Co4SiGe3S12 (C2/c) by ML-HSE → estimated VBM–CBM gap 2.21 eV
CsAl2Bi (Fm-3m) by ML-HSE → estimated VBM–CBM gap 0.04 eV
BiSbTe2S2 (I-42d) by ML-HSE → estimated VBM–CBM gap 0.99 eV
Tb4Pr2Pb6O21 (Fd-3m) by ML-HSE (remark: 4f levels left out) → estimated VBM–CBM gap 2.49 eV
HeBa6P3Au3 (P21/m) by ML-DD-RSH-CAM with spin-orbit coupling → estimated VBM–CBM gap 1.06 eV
KBiP4O12 (P21) by ML-HSE → estimated VBM–CBM gap 6.50 eV
Ba2CdZnO2Te2 (P3m1) by ML-HSE → estimated VBM–CBM gap 2.53 eV
AgAlTeS (I212121) by ML-HSE → estimated VBM–CBM gap 2.15 eV
Ba3Ca(C2O4)4 (P1) by ML-HSE → estimated VBM–CBM gap 4.92 eV
Nb2V2Te9Se9 (P4/nmm) by ML-HSE → estimated VBM–CBM gap 0.63 eV
Ca2NiSi3 (Fmmm) by ML-HSE → estimated VBM–CBM gap 0.00 eV
Al2V2Cd2TeSe8O3 (P-1) by ML-HSE → estimated VBM–CBM gap 1.24 eV
Cs2NaEuBr6 (Fm-3m) by ML-HSE → estimated VBM–CBM gap 1.55 eV
Na3UTaTl2O8 (P21/c) by ML-HSE → estimated VBM–CBM gap 3.06 eV
ordered Hf0.5Ti0.5O2 (P1) by ML-DD-RSH-CAM with spin-orbit coupling → estimated VBM–CBM gap 5.56 eV
C7H5ClO2Os (P21/c) by ML-HSE → estimated VBM–CBM gap 3.93 eV
Cs2Gd2Y2Ta2SbTe5 (I4/mmm) by ML-HSE → estimated VBM–CBM gap 0.00 eV
NbHTeSe (R3m) by ML-HSE → estimated VBM–CBM gap 1.69 eV
Ca3PbS4 (C2/m) by ML-HSE → estimated VBM–CBM gap 2.96 eV
SnTa2N3 (P63/mcm) by ML-HSE → estimated VBM–CBM gap 0.00 eV
InHBrF (Ima2) by ML-HSE → estimated VBM–CBM gap 3.03 eV
HfSn2Br2 (P-1) by ML-G0W0 with spin-orbit coupling → estimated VBM–CBM gap 0.73 eV
NaBaB3O6 (C2221) by ML-HSE → estimated VBM–CBM gap 6.15 eV
W2O4(Sb2O7) (Pnma) by ML-HSE → estimated VBM–CBM gap 3.62 eV
Cu2Ba3Se8 (C2/m) by ML-HSE → estimated VBM–CBM gap 0.43 eV
CaNiZn2O4 (I-42m) by ML-HSE → estimated VBM–CBM gap 2.61 eV
YCuSc4S8 (R3m) by ML-HSE → estimated VBM–CBM gap 2.10 eV
CaPtGeFe (Cmcm) by ML-HSE → estimated VBM–CBM gap 0.00 eV
La2Ti4O11 (Cm) by ML-HSE → estimated VBM–CBM gap 4.16 eV
BaZnSiS4 (Ama2) by ML-HSE06+D3 → estimated VBM–CBM gap 4.03 eV
ordered MoAs0.5P1.5 (Cm) by ML-HSE → estimated VBM–CBM gap 0.00 eV
C12H12CuN10I6 (P-1) by ML-HSE → estimated VBM–CBM gap 2.10 eV